# Neural-network predictions for materials that may not exist (not calculations)

crystal  space group  system  method  remark  result
ScBiAs2O7  C2  -  ML-r2SCAN  -  effective mass of electrons 1.31 m_0
Y6Co2In  Immm  neutral Y vacancy, Y-rich  ML-r2SCAN  -  ΔEf 1.82 eV
La2Si2O7  P212121  temperature: 300  ML-r2SCAN  -  isotopically pure average lattice thermal conductivity at 300 K (r2SCAN, BTE) 1.64 W m⁻¹ K⁻¹
AsO glass (atomic ratio As:O = 31:69)  -  -  ML-r2SCAN+D3  a learned potential made the glass  ΔEf -1.72 eV/atom
hexagonal BaTiTe3  P63/mmc  -  ML-r2SCAN+rVV10  -  E_f -1.29 eV/atom
Na(110) on Sn-ended CaSnO3(010) (orthorhombic perovskite structure)  -  -  ML-r2SCAN+rVV10 with HSE06 band edges  -  Ec − EF at the interface 0.34 eV
Ca–Si–O glass (24 at.% Ca, 17.4 at.% Si and 58.7 at.% O)  -  -  ML-r2SCAN+rVV10  a learned potential made the glass  energy of formation -3.24 eV/atom
orthorhombic Al2Zn15Co6SnIr12  Amm2  -  ML-r2SCAN  -  bulk elastic modulus 197 GPa
single-layer SnSe2 supported on Ru(0001)  -  -  ML-r2SCAN+rVV10 with HSE06 band edges  this method failed a lab check  Ec − EF at the interface 0.31 eV
monoclinic Mg2[Al2O4(OH)](OH)  P21/c  -  ML-r2SCAN  -  estimated band gap 6.24 eV
cubic CaHfPt2  Fm-3m  -  ML-r2SCAN  -  E_f -0.98 eV/atom
Ge–Al–Ti–O glass (24.4 at.% Ge, 6.2 at.% Al, 3.8 at.% Ti and 65.6 at.% O)  -  -  ML-r2SCAN with HSE06's shift  a learned potential made the glass; this method failed a lab check  estimated Tauc gap 4.75 eV
BeGeN2  P21/c  -  ML-r2SCAN  -  estimated band gap 3.70 eV
interface of In0.3125Al0.6875As0.8125Sb0.1875 with GaP grown on InP(001)  -  -  ML-HSE06 + spin-orbit coupling  this method failed a lab check  valence band offset ΔEv (positive if lower in GaP) -0.05 eV
orthorhombic Tl2Te5  Pnnm  -  ML-r2SCAN and r2SCAN+rVV10  -  high-frequency dielectric constant 17.7
LiInGaSi2N5  P21  (10-1) surface  ML-r2SCAN  -  E_vac − E_VBM 5.12 eV
trigonal La4Bi2Te3  P-3m1  -  ML-r2SCAN  -  r2SCAN electronic dielectric constant 10.9
triclinic Ca3ZrFe2O8  P-1  -  ML-r2SCAN+U and HSE06  -  high-frequency dielectric constant 4.05
monoclinic Cd2AsCl2  P21/c  -  ML-r2SCAN  -  effective mass of electrons 0.49 m_0
monolayer BiOCl on Co(0001)  -  -  ML-r2SCAN+rVV10 with HSE06 band edges  this method failed a lab check  Ec − EF at the interface -0.31 eV
GeF4  Cmce  (110) surface, from the bulk band edges  ML-r2SCAN  -  E_vac − E_VBM 10.92 eV
PdTe(10-10)/SnF4(001) Schottky contact  -  -  ML-r2SCAN+rVV10 with HSE06 band edges  this method failed a lab check  Ec − EF at the interface 0.05 eV
In–Zn–Ga–O glass (22.1 at.% In, 16.5 at.% Zn, 4.8 at.% Ga and 56.7 at.% O)  -  -  ML-r2SCAN+rVV10  a learned potential made the glass  energy of formation -1.72 eV/atom
hexagonal La4SnAs2S  P63/m  -  ML-HSE06  -  estimated band gap 0.00 eV